A fitted model's guesses for real and hypothetical materials (not first-principles results)

| crystal | symmetry | system | method | remark | result |
|---|---|---|---|---|---|
| RbBaUSe4 | I4mm, tetragonal | point defect Cl_Se | ML-r2SCAN+rVV10 with HSE06 band edges | further charges may be stable | transition level ε(+/0) measured from the VBM 1.18 eV |
| a-In-Sn-Ge-Zn-O (cation ratio In:Sn:Ge:Zn = 48:27:15:10) | - | - | ML-r2SCAN+rVV10 | a learned potential made the glass | gravimetric density 6.37 g/cm^3 |
| Cu3Ga5As2Te6 | I-43m, cubic | - | ML-hybrid DFT (HSE06) | - | predicted band gap 1.01 eV |
| Sc4Pt2Ir | R-3m, rhombohedral | - | ML-DFT (r2SCAN) | - | formation energy from the elements -1.15 eV/atom |
| Si0.96875Ge0.03125/Si0.21875Ge0.75Sn0.03125 heterostructure on Si0.75Ge0.25(001) | - | - | ML-HSE06 + spin-orbit coupling | this method failed a lab check | valence band offset E_v(Si0.96875Ge0.03125) − E_v(Si0.21875Ge0.75Sn0.03125) -0.76 eV |
| TiB in contact with 6H-SiC (0001) | - | - | ML-r2SCAN with HSE06 band edges | this method failed a lab check | n-type Schottky barrier height 0.74 eV |
| MgF5 | P1, triclinic | - | ML-r2SCAN and HSE06 | - | ε_inf 2.19 |
| Zn0.3125Cd0.6875Se/GaAs0.75P0.25 on GaAs(001) | - | - | ML-HSE06 + spin-orbit coupling | this method failed a lab check | conduction band offset E_c(GaAs0.75P0.25) − E_c(Zn0.3125Cd0.6875Se) 0.57 eV |
| Sc2Nb4Bi3Te3 | C2, monoclinic | - | ML-r2SCAN+rVV10 | - | formation energy from the elements -0.51 eV/atom |
| NaBiTe2 | I41/amd, tetragonal | (100)-oriented surface | ML-r2SCAN+rVV10 | - | specific surface energy 0.32 J m-2 |
| Ta5Te4 | I4/m | neutral Ta vacancy, Ta-rich | ML-DFT (r2SCAN) | - | formation energy 0.85 eV |
| CuSbS3 | R-3, rhombohedral | point defect Te_Sb | ML-DD-RSH-CAM | further charges may be stable | transition level ε(+/0) measured from the VBM 0.89 eV |
| HgTe2O5 | Pbcn, orthorhombic | point defect F_O | ML-r2SCAN with HSE06 band edges | further charges may be stable | transition level ε(0/−) measured from the VBM 2.33 eV |
| Rh7Ni | Im-3m, cubic | (110)-oriented surface | ML-DFT (r2SCAN) | - | DFT-r2SCAN adsorption energy of atomic oxygen -0.02 eV |
| P41212 TeO2(110) on P-4m2 CdZnTe2(100) [zincblende (110)] | - | - | ML-r2SCAN+rVV10 with HSE06 band edges | - | valence band offset E_v(TeO2) − E_v(CdZnTe2) -1.74 eV |
| rutile IrO2 (100) deposited on tetragonal NbO2 (101) | - | - | ML-r2SCAN+rVV10 with HSE06 band edges | this method failed a lab check | n-type Schottky barrier height 0.70 eV |
| AgSbSe2 (silver antimony selenide) | R-3, rhombohedral | (10-11)-oriented surface | ML-r2SCAN+rVV10 | - | ionization energy 4.99 eV |
| FrLiAmO3 | Cmcm | (001) surface, from the bulk band edges | ML-DFT (r2SCAN) | - | ionization energy 3.10 eV |
| Ge14H12B2O4Pb | P-1 | - | ML-r2SCAN+rVV10 | - | m_h 1.01 m0 |
| amorphous germanium-arsenic-antimony-selenium (24 at.% Ge, 16 at.% As, 22 at.% Sb and 38 at.% Se) | - | - | ML-r2SCAN+rVV10 | a learned potential made the glass | Young modulus 26.9 GPa |
| SrAu2Si2 | I4/mmm | Au and Si on each other's sites, charge: 0 | ML-DFT (r2SCAN) | - | site-exchange energy for two neighboring atoms 0.67 eV |
| Li2AlF5 | Cmcm, orthorhombic | - | ML-DFT (r2SCAN) | - | m_h 6.3 m0 |
| Zn5O2(AsO4)2 | P-1, triclinic | (001)-oriented surface | ML-r2SCAN+U+rVV10 | - | ionization energy 7.16 eV |
| NbZrO2 | R-3m, rhombohedral | (10-14)-oriented surface | ML-BEEF-vdW, on RPBE's structures | - | BEEF-vdW oxygen adsorption energy E_ads -1.96 eV |
| La2Ni2Sn | P4/mbm | - | ML-r2SCAN+rVV10 | - | bulk modulus B 76 GPa |
| MgTe/InSb on CdTe(001) | - | - | ML-HSE06 + spin-orbit coupling | this method failed a lab check | valence band offset E_v(MgTe) − E_v(InSb) -1.43 eV |
| ordered Al1.5Ga0.5BN3 | P42/n, tetragonal | - | ML-DFT (r2SCAN) | without LO-TO splitting | highest optical phonon frequency at Γ 1375 cm-1 |
| CsCl-type TmTl (111) deposited on cubic Si (110), lattice match 2 | - | - | ML-r2SCAN+rVV10 with HSE06 band edges | this method failed a lab check; 4f levels left out | n-type Schottky barrier height 0.54 eV |
| Si0.28125Ge0.71875/Si0.9375Ge0.0625 on Si(001) | - | - | ML-HSE06 + spin-orbit coupling | this method failed a lab check | conduction band offset E_c(Si0.9375Ge0.0625) − E_c(Si0.28125Ge0.71875) -0.24 eV |
| film of amorphous ScSmO3 on SiGe | - | - | ML-r2SCAN with hybrid band edges | a learned potential made the glass; this method failed a lab check; 4f levels left out | conduction band offset E_c(ScSmO3) − E_c(SiGe) 2.07 eV |
| fcc Ni (111) deposited on trigonal Hf2N2S (0001) | - | - | ML-r2SCAN+rVV10 with HSE06 band edges | this method failed a lab check | n-type Schottky barrier height 0.12 eV |
| PrCd4Ga7Re4B3 | P3m1, trigonal | (11-20)-oriented surface | ML-DFT (r2SCAN) | - | work function 4.19 eV |